A fitted model's guesses for possibly hypothetical materials:

We ran ML-r2SCAN meta-GGA on amorphous Si0.81Al0.19O1.91 (remark: a learned potential made the glass) and found that its formation energy is -2.93 eV/atom.
When the (11-20) face of Al2Ga14FeCo14Ge8 [P-3m1] is calculated with ML-RPBE, the adsorption energy of H by RPBE is -0.34 eV.
When LaZr2N [Cmc2_1] is calculated with ML-r2SCAN meta-GGA, the resistivity at 300 K is 90 μΩ cm.
When Al8Ge2P3Rh3 [Pnnm] is calculated with ML-r2SCAN meta-GGA, the plasma frequency is 2.64 eV.
When the (001) face of SrPt2Si2 [I4/mmm] is calculated with ML-r2SCAN meta-GGA, the work function is 1.83 eV.
We ran ML-r2SCAN+rVV10 with HSE06 band edges on the Sc2O3 (110)–Hf (0001) interface and found that its electron barrier is 1.19 eV.
When tetragonal Nb5Te4 (100) deposited on hexagonal CdS (10-10) is calculated with ML-r2SCAN+rVV10 with HSE06 band edges (remark: this method failed a lab check), the electron barrier is 0.24 eV.
When Y4Sn2P [C2/m] is calculated with ML-r2SCAN meta-GGA, the shear modulus is 39.0 GPa.